| Compound | Space group | Case | Functional | Remark | Result |
|---|---|---|---|---|---|
| HoLuGa₆O₁₂ | C2 | gallium interstitial (Gaᵢ), in the growth that favours it most | ML-r2SCAN with HSE06 band edges | further charges may be stable | formation energy with Fermi level in mid gap 0.2 eV |
| Rb₂YMoN₆ | P2₁/c | - | ML-r2SCAN+U | - | hole mass 4 m_e |
| olivine-type calcium thiosilicate | - | sulfur interstitial (Sᵢ), in the growth that favours it most | ML-r2SCAN with HSE06 band edges | further charges may be stable | formation energy with Fermi level in mid gap 0.9 eV |
| PbNiUO₆(0001) surface | P312 | from the bulk band edges | ML-HSE06 hybrid DFT | - | ionization potential 7.8 eV |
| Pr₂Ta₂O₇Br₂ | C2/m | - | ML-r2SCAN meta-GGA | without LO-TO splitting | top optical phonon 867 cm⁻¹ |
| fcc Al(111) contact to tetragonal ZnSnAs₂(110) | - | - | ML-r2SCAN+rVV10 with HSE06 band edges | this method failed a lab check | electron barrier 0.1 eV |
| MgAg₂(CO₃)₂(112̄3) surface | R3̄ | from the bulk band edges | ML-r2SCAN meta-GGA | - | ionization potential 5.9 eV |
| C₁₂H₁₁N₃O₃ | P1̄ | - | ML-HSE06 hybrid DFT | - | estimated band gap 3.1 eV |
| PbZrₓSn₁₋ₓO₃ (x = 0.25)/BaₓPb₁₋ₓTiO₃ (x = 0.5) heterostructure, (001) orientation, at the in-plane lattice constant of BaSn₀.₇₅Ge₀.₂₅O₃ | - | - | an ML model of a dielectric-dependent hybrid + SOC | this method failed a lab check | electron barrier from the first layer into the second -0.7 eV |
| Sb4GeS7 | Cm | - | ML-HSE06 + SOC | - | hole mass 0.6 m_e |
| Be₃V₂O₈ (beryllium orthovanadate) | Cmce | vacancy-mediated beryllium self-diffusion, ion charge: 2, path: the easiest | ML-r2SCAN on a learned potential's paths | - | migration barrier 1.4 eV |
| amorphous Zn47Sb23Sn23W7 oxide | - | - | ML-r2SCAN+rVV10 | a learned potential made the glass | formation energy -1.7 eV/atom |
| Ag₂ZnSiSe₂Te₂(101̄) surface | Pc | - | ML-r2SCAN meta-GGA | - | surface energy 0.2 J/m² |
| ordered AgInSe₀.₅S₁.₅ | C2 | hydrogen at an interstitial site (Hᵢ) | ML-HSE06 hybrid DFT | further charges may be stable | transition level above valence band (+1/0) 1.4 eV |
| amorphous Ta₀.₄₇Hf₀.₃₅W₀.₁₈O₂.₄₁₅ | - | - | ML-r2SCAN+rVV10 | a learned potential made the glass | density 7.5 g/cm³ |
| amorphous Ge23Si26S51 | - | - | an ML model of a learned potential | - | density 2.3 g/cm³ |
| Zn₀.₆₂₅Mg₀.₃₇₅S₀.₉₃₇₅Te₀.₀₆₂₅/Cd₀.₀₆₂₅Mg₀.₉₃₇₅S₀.₆₈₇₅Se₀.₃₁₂₅ heterostructure, (110) orientation, at the in-plane lattice constant of GaAs | - | - | ML-HSE06 + SOC | this method failed a lab check | hole barrier from the first layer into the second 0.6 eV |
| Ni3Si on GaAs(110) | - | - | ML-r2SCAN meta-GGA | - | interface energy 1.2 J/m² |
| Os₃Co electrode on amorphous SiO₂ | - | - | ML-r2SCAN meta-GGA | a learned potential made the glass | unrelaxed work of separation 0.9 J/m² |
| Ag2CdGeS4 | Pna21 | Rh on Ge's site | an ML model of the study of a defect (r2SCAN, against HSE06's band edges) | further charges may be stable | defect's formation energy in mid-gap, under the growth that favours it 1.9 eV |
| SiO₂/HfO₂ (amorphous, oxide dipole layer with Ga/Cu = 50/50) | - | - | ML-r2SCAN meta-GGA | a learned potential made the glass; this method failed a lab check; the HfO2 is largely crystalline | threshold shift -0.22 V |
| H₂₉C₃₂O₄F₃ | P2₁2₁2₁ | - | ML-r2SCAN+rVV10 | - | estimated band gap 3.1 eV |
| AgCdAlSe₃ | P4̄ | neutral silver vacancy defect (VAg), Ag-rich | ML-r2SCAN+rVV10 | - | defect formation energy 0.8 eV |
| ordered Mg₀.₅Zn₀.₅WN₂ | P3̄m1 | - | ML-r2SCAN meta-GGA | - | hole mass 0.5 m_e |